tetragonal Mn1 Pr1 Si1 (P4/nmm, no. 129), (001) surface plane by ML-DFT-r2SCAN => surface formation energy 0.64 J/m²
PbTc on amorphous Al2O3 by ML-DFT-r2SCAN (remark: a learned potential made the glass; this method failed a lab check) => effective metal work function 4.11 eV
Nd11Tm5O24 (C2) by ML-DFT-HSE06 => optical dielectric constant 3.67
tetragonal As2 Mg1 (I4$_1$22, no. 98), arsenic-site oxygen by ML-DD-RSH-CAM (remark: further charges may be stable) => (0/-1) CTL above the VBM 0.78 eV
P-3m1 Mg3Sb2(10-11) on Fm-3m MgS(100) by ML-r²SCAN+rVV10 with HSE06 band edges => VBO (Mg$_3$Sb$_2$ − MgS) 2.48 eV
ZnSe(100) (F$\bar{4}$3m) covered by CoSi(100) (P2$_1$3) by ML-r²SCAN+rVV10 with HSE06 band edges (remark: this method failed a lab check) => electron injection barrier 1.21 eV
monolayer BiOCl on Ti(10-11) by ML-r²SCAN+rVV10 => W$_{ad}$ (unrelaxed) 5.30 J/m²
SbCo2Ru (P4/mmm), (221) surface by ML-DFT-r2SCAN => vacuum work function 4.46 eV